Surrogate-model predictions

We ran surrogate r2SCAN+rVV10 on P6422 TaSi2(10-10) on Pm-3n Mo3Ga(100) and found that its work per unit area to separate the interface into two free surfaces is 5.1 J/m². We ran surrogate r2SCAN+rVV10 on Pm-3m MgAg(100) on I4/mmm In(101) and found that its work per unit area to separate the interface into two free surfaces is 1.5 J/m².